A fitted model's guesses (not calculations):

Compound & Functional & Interface energy [J/m²] \\
\hline
ZnO(10$\bar{1}$0)–LaOs$_{2}$ interface & ML-r2SCAN meta-GGA & -3.03 \\